Machine-learning estimates for materials that may not exist:

## Li2HgSiSe4 in I-42m, (101) surface
ML-DFT (r2SCAN) results
ionization energy: 5.52 eV

## SbOF in P212121, (101) surface
ML-r²SCAN+D4 results
ionization energy: 6.10 eV

## KMg2BTe4 in Cmce, (100) surface
ML-r²SCAN+rVV10 results
ionization energy: 5.31 eV

## (010)-oriented monoclinic CdBaB$_2$O$_5$ surface in C2/c
ML-DFT (r2SCAN) results
ionization energy: 5.61 eV